β-Al1.25In0.25Ga0.5O3–β-Al0.25In0.5Ga1.25O3 heterointerface, (−201) orientation, at the in-plane lattice constant of β-Ga2O3 by an ML model of a dielectric-dependent hybrid with spin–orbit coupling (remark: this method failed a lab check) => CBM of β-Al0.25In0.5Ga1.25O3 relative to β-Al1.25In0.25Ga0.5O3 -0.8 eV
BiAl0.75Y0.25O3/KNb0.5Sb0.5O3 on CaHf0.25Ti0.75O3(001) by an ML model of a dielectric-dependent hybrid with spin–orbit coupling (remark: this method failed a lab check) => CBM of KNb0.5Sb0.5O3 relative to BiAl0.75Y0.25O3 0.6 eV
LaScO3–KTaO3 heterointerface, (001) orientation, at the in-plane lattice constant of BaSnO3 by an ML model of a dielectric-dependent hybrid with spin–orbit coupling (remark: this method failed a lab check) => CBM of KTaO3 relative to LaScO3 -2.4 eV
LaGa0.75Lu0.25O3–BaHf0.25Ge0.75O3 heterointerface, (001) orientation, at the in-plane lattice constant of SrTiO3 by an ML model of a dielectric-dependent hybrid with spin–orbit coupling (remark: this method failed a lab check) => CBM of BaHf0.25Ge0.75O3 relative to LaGa0.75Lu0.25O3 -2.7 eV